{"compound": "YAgSn2S4", "space_group": "P2/m, No. 10", "method": "ML-DD-r²SCANH with spin-orbit coupling", "predicted electronic band gap [eV]": 1.11}
{"compound": "C6H3ONCl4", "space_group": "P-1, No. 2", "method": "ML-DFT-HSE06", "predicted electronic band gap [eV]": 3.77}
{"compound": "Rb2LiTaO4", "space_group": "C2221, No. 20", "method": "ML-DFT-HSE06", "predicted electronic band gap [eV]": 5.77}
{"compound": "Pr2HfAs2F4", "space_group": "P-3m1, No. 164", "method": "ML-DFT-HSE06", "remark": "4f levels left out", "predicted electronic band gap [eV]": 0.51}
{"compound": "Ce2ThO6", "space_group": "Immm", "method": "ML-DD-r²SCANH with spin-orbit coupling", "predicted electronic band gap [eV]": 3.70}
{"compound": "AlNbO3", "space_group": "P-6m2, No. 187", "method": "ML-GW (G0W0 from r²SCAN)", "predicted electronic band gap [eV]": 2.44}
{"compound": "Li3Ga4AgS8", "space_group": "P3", "method": "ML-DD-RSH-CAM with spin-orbit coupling", "predicted electronic band gap [eV]": 4.08}
{"compound": "CuMg2SrSe4", "space_group": "Cm", "method": "ML-QSGW", "predicted electronic band gap [eV]": 1.35}
{"compound": "Ba3Ca3Cr2N8", "space_group": "P222, No. 16", "method": "ML-DFT-HSE06", "predicted electronic band gap [eV]": 2.52}
{"compound": "Na6VHg2HO4F6", "space_group": "P-1", "method": "ML-DFT-HSE06", "predicted electronic band gap [eV]": 3.80}
{"compound": "Mg2ZnGa2O6", "space_group": "P63/mmc, No. 194", "method": "ML-DD-r²SCANH with spin-orbit coupling", "predicted electronic band gap [eV]": 5.15}
{"compound": "Cu2BiIrO6", "space_group": "P-1, No. 2", "method": "ML-DFT-HSE06", "predicted electronic band gap [eV]": 0.65}
{"compound": "LiBa3RuO6", "space_group": "R-3c, No. 167", "method": "ML-DFT-HSE06", "predicted electronic band gap [eV]": 2.88}
{"compound": "Hg3ZnS4", "space_group": "Pmn21, No. 31", "method": "ML-DFT-HSE06", "predicted electronic band gap [eV]": 1.00}
{"compound": "Ag3Hg2In3Te8", "space_group": "P-4, No. 81", "method": "ML-DFT-HSE06", "predicted electronic band gap [eV]": 0.69}
{"compound": "CsK2VBr8", "space_group": "P2/m, No. 10", "method": "ML-HSE06 with spin-orbit coupling", "predicted electronic band gap [eV]": 0.85}
{"compound": "MnHf3(PO4)6", "space_group": "R3", "method": "ML-DFT-HSE06", "predicted electronic band gap [eV]": 2.36}
{"compound": "Fe4CP12", "space_group": "Im-3, No. 204", "method": "ML-DFT-HSE06", "predicted electronic band gap [eV]": 0.00}
{"compound": "Rb2AgAsS4", "space_group": "Fddd, No. 70", "method": "an ML model of an optimally tuned hybrid with spin-orbit coupling", "predicted electronic band gap [eV]": 3.63}
{"compound": "Sr2YNi2AlO7", "space_group": "Ima2, No. 46", "method": "ML-DFT-HSE06", "predicted electronic band gap [eV]": 3.07}
{"compound": "Cs2RbVCl6", "space_group": "Fm-3m, No. 225", "method": "ML-DFT-HSE06", "predicted electronic band gap [eV]": 3.13}
{"compound": "Ga4SnSb2Te", "space_group": "I-42m", "method": "ML-HSEsol", "predicted electronic band gap [eV]": 0.75}
{"compound": "SrScIO6", "space_group": "P-31c, No. 163", "method": "ML-DD-RSH-CAM with spin-orbit coupling", "predicted electronic band gap [eV]": 6.75}
{"compound": "NaBaSb", "space_group": "P-62m", "method": "ML-DFT-HSE06", "predicted electronic band gap [eV]": 1.30}
{"compound": "Mn2Mo2O11", "space_group": "Imm2, No. 44", "method": "ML-DD-r²SCANH with spin-orbit coupling", "predicted electronic band gap [eV]": 3.09}
{"compound": "Rh3Bi2As", "space_group": "Cmc21, No. 36", "method": "ML-DFT-HSE06", "predicted electronic band gap [eV]": 0.00}
{"compound": "Na(H3PO4)(HSO4)", "space_group": "P21, No. 4", "method": "ML-DFT-HSE06", "predicted electronic band gap [eV]": 7.68}
{"compound": "In3VO6", "space_group": "Pmm2, No. 25", "method": "ML-DFT-HSE06", "predicted electronic band gap [eV]": 1.54}
{"compound": "Mg2In3CrS8", "space_group": "R-3m, No. 166", "method": "ML-DFT-HSE06", "predicted electronic band gap [eV]": 2.72}
{"compound": "Ti3Pt4Bi2Sb2", "space_group": "I-42m, No. 121", "method": "ML-DFT-HSE06", "predicted electronic band gap [eV]": 1.05}
{"compound": "Ra2InAs2F", "space_group": "P42/mcm", "method": "ML-DFT-HSE06", "predicted electronic band gap [eV]": 1.32}
{"compound": "YLu8WClO15", "space_group": "P63/m", "method": "ML-DFT-HSE06", "predicted electronic band gap [eV]": 1.66}